Output of a DFT surrogate for materials that may not exist (not first-principles results)

Task: estimate the ML-r²SCAN+rVV10 result for Na2Ba3Be3 (P63/mcm).
Answer: B0 11.9 GPa

Q: What does ML-r²SCAN give for cubic CuLa4P3 (Pm-3m)?
A: The B0 is 74 GPa.